Machine-learning estimates (not simulated directly).

Compound, Space group, Case, Method, Remark, Result
SrMg2AlN3, No. 58, -, ML-r²SCAN, -, zero point energy 71.2 meV/atom
YAuS2, No. 156, -, ML-r²SCAN, -, transverse sound speed 1.60 km/s
La2CrO2Se2, No. 2, T = 300 K, ML-r²SCAN, -, lattice thermal conductivity (c) 2.10 W/(m K)
Sm2WO6, P321, -, ML-r²SCAN, -, strongest infrared line's intensity 1529 km/mol
CaNbSnAs2, No. 119, -, ML-r²SCAN, -, elastic constant (C44) 9.4 GPa
BaLuCuSe3, Cmcm, -, ML-HSE, -, birefringence 0.149
In4Se3S3, Pmc21, "C on S's site, in the growth that favours it most", ML-r²SCAN+rVV10 with HSE06 band edges, further charges may be stable, formation energy with Fermi level at valence band top (charge -1) 5.00 eV
CaIr2Al4, No. 136, -, ML-r²SCAN, -, permittivity at 633 nm (ε2) 15.9
SrAgSbO3, No. 11, -, ML-r²SCAN shifted to the HSE06 gap, -, refractive index at long wavelengths 2.13
ZrBiSb, P4/nmm, -, ML-r²SCAN+rVV10, -, elastic constant (C13) 47 GPa
Ba4Sr6Ca2P6O3, No. 8, -, ML-r²SCAN, -, Young's modulus 67 GPa
LuTeBr, No. 59, -, ML-r²SCAN+rVV10 and r²SCAN, -, hole polaron mass 0.56 m_e